These calculated values have been blurred a little, so none is exact.

What does approximate PBE0 give for the transition level above valence band (-1/-2) of a N-for-O substitution adjacent to antisite Si on the Hf sublattice in tetragonal HfSiO4 (I4_1/amd)? about 5.60 eV.
For Be on Si's site next to N on C's site in 4H-SiC (P63mc), approximate HSE06 hybrid DFT gives the transition level above valence band (0/-1) as about 0.7 eV.
Density functional theory with approximate r2SCAN meta-GGA puts the transition level above valence band (+1/0) for a La-for-Zr substitution in monoclinic ZrO2 (P2_1/c) (remark: the host may rearrange around La_Zr(+1)) at about -0.3 eV.
This section concerns Sn for Si in plane 3 (site 3, with 1 Ni, 1 Ge and 3 Si as neighbours) at a contact of amorphous Ni0.50(Si,Ge)0.50 on Si0.5Ge0.5, sample 3, whose shift of the electron barrier in approximate r2SCAN (VASP, relaxed, spin orbit: False) is about -0.13 eV.
For gold containing dissolved phosphorus at 450 kelvin, we find the approximate r2SCAN meta-GGA free energy of segregation to grain boundaries to be -0.53 eV.
Within approximate r2SCAN meta-GGA, the migration barrier (along [1 0 0]) for V(Ni)-mediated Ru(Ni) diffusion in orthorhombic NiSi (Pnma) comes to about 3.2 eV.
The value we adopt for the approximate r2SCAN+rVV10 with HSE06 band edges electron barrier from the lower sheet into the upper of a MoS2/BiI3 heterobilayer is about 0.15 eV.
Property: segregation energy (from the interior of In0.25Ga0.75As); system: interfacial Sc occupying Ga or In lattice sites in the In0.25Ga0.75As/GaAs(001) heterostructure (1.56×10¹⁴ per cm²); approximate HSE06 hybrid DFT value: about 0.04 eV.
We consider crystalline Ti3YN4 on amorphous HfO2 with 7 O/nm² between them (remark: a learned potential made the glass), for which the approximate r2SCAN meta-GGA unrelaxed work of separation is 4.2 J/m².
According to approximate r2SCAN (VASP, unrelaxed, cells: 2), the shift of the electron barrier for the P-for-Si substitution at plane 4, site 7 (4-fold coordinated by Si) in wide sample 5 of the a-Ti0.50Si0.50-on-Si contact equals -0.59 eV.
The approximate r2SCAN meta-GGA number for the solute-vacancy binding energy (positive if they attract) of V(Ta)-mediated Nb(Ta) diffusion in bcc Ta (Im-3m) is 0.01 eV.
The short answer is that the approximate r2SCAN meta-GGA activation energy of diffusion for Ru migration by the vacancy mechanism in Co (P63/mmc, hcp, on Co's site, paired with a vacancy of Co) is about 2.60 eV.
